This document contains no calculations or measurements, only machine-learned estimates of what each named method would give. Some random noise has been added.

Property: bulk-to-interface transfer energy (dopant energy at the best interface site minus that in the semiconductor); system: the HfGe/Si(001) interface with an extra Cl atom between lattice sites (remark: an idealized interface); ML-estimated r2SCAN value: -3.36 eV.
Q: What is the ML-estimated r2SCAN+rVV10 relaxed separation work for Ir(111) on TaN(001) (rock salt structure) with 1.0e15 Cl atoms per square centimetre trapped beneath the film (remark: this method has passed no lab check, and failed one on pairs that react)? A: 0.7 J/m².
Turning to the Zn-on-Si substitution at the boundary between Si(111) and a film of Er (remark: an idealized interface), the ML-estimated r2SCAN interface segregation energy (referenced to the dopant inside the semiconductor, negative if the best interface site attracts it) amounts to -1.8 eV.
In the case of the Ag(111)/Sr-ended orthorhombic perovskite-type SrHfO3(010) interface with 6.5 atoms of Cl per square nanometre (remark: not checked against measurements), the work of separation (relaxed separated slabs minus the joined interface, per unit area, with the impurity on its preferred side) from ML-estimated r2SCAN is 0.6 J/m2.
Q: What is the ML-estimated HSE06 defect-pair binding energy for Te at a site normally held by Si as a nearest neighbour of substitutional Nb on the Si site in silicon (remark: all defects neutral)? A: 1.9 eV.
The entry for Al at an interstitial site at the buried interface of amorphous Al2Hf2O7-covered Si(001) (remark: an idealized interface; a learned potential made the glass) records the ML-estimated r2SCAN solute segregation energy (energy with the dopant at its preferred interface site less that with it in the semiconductor) as -2.85 eV.
What does ML-estimated HSE06 give for the pair stabilization energy (energy saved by combining two neutral defects into a neutral complex) of a complex of Nb at an interstitial site and one Se atom in place of a host O atom at nearest-neighbour separation in HfSiO4 (I41/amd)? about 0.7 eV.
For the Mg_Y substitutional defect and C at a site normally held by O on neighbouring sites in Y2O3 (Ia-3), the complex binding energy (sum of the two neutral formation energies minus that of the neutral pair) at the ML-estimated HSE06 level of theory is 1.5 eV.
